Surrogate-model predictions

[ML-predicted HSE06 hybrid DFT] hafnium silicate (I41/amd), Co-Ti pair (Co_i–Ti_Hf): binding energy E_b for neutral defects (isolated defects minus complex) = 2.78 eV
[surrogate HSE06 hybrid DFT] gallium phosphide, Ti-Mg pair (Ti_Ga–Mg_Ga) (remark: shallow levels aren't counted): (0/1-) charge transition level above the VBM = 1.36 eV
[surrogate r2SCAN meta-GGA] zinc selenide, diffusion of interstitial Mn, singly positive: migration barrier = 0.46 eV
[ML-predicted HSE06 hybrid DFT] cubic yttrium oxide, Cl-Ge pair (Cl_i–Ge_Y): binding energy E_b for Ge_Y^2- + Cl_i^1- -> (Ge_Y-Cl_i)^3- (isolated defects minus complex) = -0.08 eV
[surrogate HSE06 hybrid DFT] gallium nitride, Ti-C pair (Ti_Ga–C_Ga): binding energy E_b for C_Ga^1+ + Ti_Ga^1+ -> (C_Ga-Ti_Ga)^2+ (isolated defects minus complex) = 0 eV
[ML-HSE06 hybrid DFT] beta-gallium oxide, K-Cu pair (K_i–Cu_i): binding energy E_b for Cu_i^1- + K_i^1+ -> (Cu_i-K_i)^0 (isolated defects minus complex) = 0.8 eV
[surrogate HSE06 hybrid DFT] h-boron nitride (P63/mmc), Zr-Fe pair (Zr_B–Fe_B) (remark: shallow levels aren't counted): (0/1-) charge transition level above the VBM = 4.35 eV
[ML-estimated HSE06 hybrid DFT] zinc oxide, Ni-Si pair (Ni_i–Si_Zn): binding energy E_b for neutral defects (isolated defects minus complex) = -0.08 eV